Take the ML-estimated fundamental gap of ZrHo₂Be₂O₇ to be 5.30 electron volts.
Take the ML-estimated fundamental gap of BeZr₂Na₂Se₆ to be 1.52 electron volts.
Take the ML-estimated fundamental gap of Si₃P₄ to be 1.50 electron volts.
Take the ML-estimated fundamental gap of Y₃BS₃O₃ to be 3.04 electron volts.